ML estimates for materials that may not exist (not first-principles results)

Within ML-r2SCAN, the Tl3Cu/SiO2 interface (remark: a learned potential made the glass) is found to have a work of separation W_sep without relaxation of 0.1 J/m². the Al3Ni/HfSiO4 interface, interfacial oxygen 2 nm⁻² was studied in ML-r2SCAN (remark: a learned potential made the glass), where its work of separation W_sep without relaxation equals 1.5 J/m². Within ML-r2SCAN, the MgCo/SiO2 interface (remark: a learned potential made the glass) is found to have a work of separation W_sep without relaxation of 1.1 J/m². Within ML-r2SCAN, the IrRu/HfO2 interface, interfacial oxygen 7 nm⁻² (remark: a learned potential made the glass) is found to have a work of separation W_sep without relaxation of 2.0 J/m². Within ML-r2SCAN, the Ni3Ca/Al2O3 interface, interfacial oxygen 4.5 nm⁻² (remark: a learned potential made the glass) is found to have a work of separation W_sep without relaxation of 2.5 J/m². Within ML-r2SCAN, the crystalline Hf3Au/ZrO2 interface (remark: a learned potential made the glass) is found to have a work of separation W_sep without relaxation of 4.4 J/m². Within ML-r2SCAN, crystalline TiN on amorphous HfO2 (remark: a learned potential made the glass) is found to have a work of separation W_sep without relaxation of 1.8 J/m². the Co3Al/SiO2 interface was studied in ML-r2SCAN (remark: a learned potential made the glass), where its work of separation W_sep without relaxation equals 0.9 J/m². Within ML-r2SCAN, the Ca3Ru/Al2O3 interface (remark: a learned potential made the glass) is found to have a work of separation W_sep without relaxation of 2.5 J/m². Within ML-r2SCAN, Ti3Mg on amorphous HfSiO4 (remark: a learned potential made the glass) is found to have a work of separation W_sep without relaxation of 2.1 J/m². the HfSi3/Al2O3 interface was studied in ML-r2SCAN (remark: a learned potential made the glass), where its work of separation W_sep without relaxation equals 1.3 J/m². Within ML-r2SCAN, the Sr3Mn/SiO2 interface (remark: a learned potential made the glass) is found to have a work of separation W_sep without relaxation of 2.9 J/m².